Properties predicted by machine learning for materials that may not exist:

Formula, Symmetry, System, Method, Remark, Result
orthorhombic BaTiO3 (100) on trigonal ZrS2 (0001), -, -, ML-r2SCAN+rVV10, this method failed a lab check, work per unit area to separate the interface into two free surfaces 0.5 J/m2
AlAs, "P63mc, No. 186", As antisite on the Al site (As_{Al}), ML-r2SCAN+rVV10 with HSE06 band edges, further charges may be stable, donor level (1+/0) above Ev 0.9 eV
Si0.48Al0.32Ga0.2O1.74 glass, -, -, ML-r2SCAN+rVV10, a learned potential made the glass, formation energy per atom -2.8 eV per atom
SrHfSnS4, Pnma, -, ML-r2SCAN+rVV10, -, predicted band gap 1.0 eV
NiAl2S4, "R-3m, No. 166", -, ML-r2SCAN+rVV10, -, me* 3 m_e
PdSnSe3, "C2/m, No. 12", -, ML-r2SCAN, -, shear modulus 9 GPa
CuHg2AlS4, "Pmn21, No. 31", "neutral vacancy on the Cu sublattice (V_{Cu}), Cu-rich", ML-r2SCAN, -, defect formation enthalpy ΔHf 0.9 eV
Ta2MoTe6, "Cm, No. 8", (1 0 0) face, ML-r2SCAN, -, workfunction 4.9 eV
Pd4Pt3, "Pnma, No. 62", (1 0 0) face, ML-RPBE, -, oxygen adsorption energy calculated with the RPBE functional 1.4 eV
Ba2Ti4O9Br2, "C2/m, No. 12", vacancy on the Br sublattice (V_{Br}), ML-DD-RSH-CAM, further charges may be stable, donor level (1+/0) above Ev 3.8 eV
solid solution of arsenic in tantalum at a temperature of 400 K, -, -, ML-r2SCAN, -, ΔG_seg at grain boundaries -1.4 eV
glassy SiGeCaOx (Si:Ge:Ca = 58:34:8), -, -, ML-r2SCAN with HSE06's shift, a learned potential made the glass; this method failed a lab check, predicted optical band gap (Tauc) 5.6 eV